These calculated values have been blurred a little, so none is exact.

Density functional theory with approximate r²SCAN+rVV10 puts the W_sep for tungsten diphosphide (010)/bismuth tantalate (110) (remark: this method failed a lab check: work of separation) at 1.40 J/m².
According to approximate r²SCAN+rVV10 with HSE06 band edges, the conduction band offset E_c(film) − E_c(substrate) for bismuth stannate (110) on top of rhombohedral lanthanum aluminate (11-20) equals -2.76 eV.
Within approximate HSE06 with spin–orbit coupling, the conduction band offset E_c(second layer) − E_c(first layer) for the junction between In0.3125Ga0.6875As0.375Sb0.625 and In0.5Ga0.5As0.3125Sb0.6875, coherently strained to (001)-oriented InAs0.75Sb0.25 comes to about -0.25 eV.
For Pnma MoO3(100) on F-43m CdS(100), the conduction band offset E_c(film) − E_c(substrate) expected from approximate r²SCAN+rVV10 with HSE06 band edges is about -0.54 eV.
For C migration by the vacancy mechanism in TiO2 (I41/amd, anatase, on O's site, paired with a vacancy of O, charge 0), the highest TS energy among impurity hops expected from approximate r2SCAN is about 1.23 eV.
Method: approximate r2SCAN; property: ΔE_seg (bulk Ge → interface); structure: the Ge/Si(111) heterojunction with Cl incorporated interstitially at the interface (1.95×10¹⁴ per cm²) (remark: another sort of site lies lower); value: about 0.0 eV.
Approximate HSE06 | the (C_N–Ca_Al) defect complex in AlN | association energy (neutral pair from neutral constituents, isolated defects minus complex) | about 1.0 eV
At the approximate HSE06 level, the three-dimensional migration energy for Ge diffusing interstitially in InP (q=+2) is 2.04 eV.
Checked the approximate r2SCAN metastable E(4+/5+) - E_VBM for the (Be_Ga–P_N) defect complex in GaN (remark: Be_Ga–P_N(+5) can rearrange into a lower defect; Be_Ga–P_N(+5) has rearranged away from the named sites; Be_Ga–P_N(+5) may not be converged; Be_Ga–P_N can rearrange into a lower defect) and got -0.53 eV.
With the approximate r²SCAN+rVV10 with HSE06 band edges functional, the conduction band offset E_c(film) − E_c(substrate) for magnesium selenide (100) on top of strontium bismuth tantalate (100) works out to 0.9 eV.
The predicted migration barrier in the (0 0 1) plane for O migration by the interstitial mechanism in SiC (P63mc, 4H, charge 0), using approximate r2SCAN, is about 3.20 eV.
Turning to a-Si0.7Ge0.3O2 on 4H-SiC (remark: a learned potential made the glass; this method failed a lab check: barrier for electrons), the approximate r²SCAN with hybrid band edges CBO (insulator minus the semiconductor) amounts to 1.93 eV.
The approximate HSE06 prediction for the association energy ((Hf_Zr–Mg_Zr)^{2-} formed from Hf_Zr^{0} + Mg_Zr^{2-}, isolated defects minus complex) of the (Hf_Zr–Mg_Zr) defect complex in monoclinic ZrO2 (P21/c, no. 14) is 0.5 eV.
